{"formula": "strontium yttrium silver sulfide (SrYAgS₃)", "sg": "Pnma, No. 62", "case": "at 300 K", "xc": "ML-r2SCAN meta-GGA", "heat-capacity-weighted anharmonic phonon linewidth as a percentage of frequency": 3.05}
{"formula": "MnZn2Te4As4Se8", "sg": "P-1", "xc": "ML-r²SCAN with spin–orbit coupling", "r2SCAN Eg w/ SOC [eV]": 0.72}
{"formula": "Mg4FeCo5", "sg": "P-1", "xc": "ML-r2SCAN meta-GGA", "percentage of solar radiation absorbed by an opaque slab [%]": 36.9}
{"formula": "barium titanium oxide (BaTi₂O₄)", "sg": "C222₁, No. 20", "case": "(011) surface", "xc": "ML-r²SCAN+U", "ESS − EV (filled surface states) [eV]": 0.224}